Neural-network predictions for materials that may not exist (not first-principles results)

amorphous 50.9La2O3-22.6Al2O3-15.1Y2O3-11.3SiO2 (mol%) by an ML model of a learned potential → dens. 5.18 g cm⁻³
CsB3Se5 (P212121), single B ↔ Cs site swap, charge: 0 by ML-r2SCAN+rVV10 → total energy change on exchanging the positions of two nearby atoms 4.42 eV
LuPS4 homobilayer by ML-r2SCAN+rVV10 (remark: this method failed a lab check) → W_sep 0.228 J m⁻²
Rb2SrO2 (Pbcn) by ML-r2SCAN meta-GGA (remark: without LO-TO splitting) → highest Γ-point phonon frequency 434 cm^-1
HfU2O2 (I4/mmm), (103) surface by ML-r2SCAN meta-GGA → work function Φ 3.05 eV
Ag2AuAsO4 (P1), point defect C_O by ML-HSE06 hybrid DFT (remark: further charges may be stable) → (1+/0) charge transition level above the VBM 0.46 eV
Sc6ZnAs2 (P-62m) by ML-r2SCAN meta-GGA → bulk modulus 82 GPa
Bi (0001) on top of rock salt-type NaCl (001) by ML-r2SCAN+rVV10 (remark: this method failed a lab check) → ideal work of separation 0.21 J m⁻²
IrBO3 (R-3c), neutral O vacancy, O-rich by ML-r2SCAN meta-GGA → formation energy E_f 4.88 eV
amorphous 85.2Ta2O5-14.8SnO2 (mol%) by ML-r2SCAN+rVV10 (remark: a learned potential made the glass) → elastic modulus 94 GPa
SnSe (100) (Pnma)/ZnSnF6 (11-20) (R-3) interface by ML-r2SCAN+rVV10 with HSE06 band edges → valence band lineup (SnSe measured from ZnSnF6) 5.99 eV
MgGa2O2 (P21/m), (102) surface by ML-r2SCAN meta-GGA → work function Φ 3.75 eV